Output of a DFT surrogate for possibly hypothetical materials.

Formula; Symmetry; System; Method; Result
orthorhombic antimony selenide (100) on top of tetragonal tin dioxide (110), coincidence cell 3; -; -; ML-r2SCAN+rVV10 with HSE06 band edges; hole barrier from the film into the substrate 2.6 eV
IrPt; R-3m; Ir migration by the vacancy mechanism, path: the easiest; ML-r2SCAN on a learned potential's paths; Em 2.1 eV
lithium borohydride monoammoniate; Pnma; (101) slab; ML-r2SCAN+rVV10; ionization energy 6.9 eV
KNaP2S2Br4; P21/c; -; ML-r2SCAN+rVV10; bulk modulus B 14 GPa